Predictions of a model fitted to DFT for possibly hypothetical materials (not calculations).

Na7BiMg2HgTeO12 (space group P2) by ML-r²SCAN shifted to the HSE06 gap -> birefringence Δn at 589 nm 0.114
Mn₇Y₈CaO₂₄ (space group R3̄m) by ML-r²SCAN+U shifted to the HSE06 gap -> birefringence Δn at 589 nm 0.40